Machine-learning estimates, not calculations

[ML-r2SCAN] LaAlO3 (R-3c), interstitial Si diffusion, rhombohedral, charge +4: activation energy for migration = 2.24 eV
[ML-predicted r2SCAN] rutile TiO2, interstitial Fe atoms [0]: kinetic barrier to long-range diffusion = 0.65 eV
[surrogate HSE06] Si, mobile interstitial Se carrying total charge +2, diamond-cubic: migration barrier = 1.77 eV
[ML-estimated r2SCAN] SnO, Mg_i in charge state +2, tetragonal: activation energy for migration = 0.69 eV
[surrogate r2SCAN] Y3Al5O12, Ru atom at an interstitial site [+2], garnet: migration energy = 1.43 eV
[estimated HSE06] BAs (F-43m), Ta on interstitial sites, q = +4, zinc-blende: diffusion barrier = 2.74 eV
[ML-r2SCAN] 3C-SiC, O_C + V_C complex with charge +1: energy barrier for diffusion (excluding formation) = 4.5 eV
[ML-predicted r2SCAN] GeO2 (P3121), Mn migration by the interstitial mechanism, α-quartz, charge 0: hopping barrier for long-range diffusion = 0.36 eV